According to ML-r2SCAN+U, Nb₃U₂Sr₃O₂₀ (Fddd) (remark: without LO-TO splitting) has a highest phonon wavenumber at q = 0 (without LO–TO splitting) of 1004 cm^-1. According to ML-r2SCAN+rVV10 with HSE06 band edges, a mercury monovacancy in ZnHgSiSe₄ (I4̄) (Δμ at the growth limit of lowest defect ΔHf) (remark: further charges may be stable) has a formation energy ΔEf with the Fermi level at the center of the bandgap of 1.0 eV.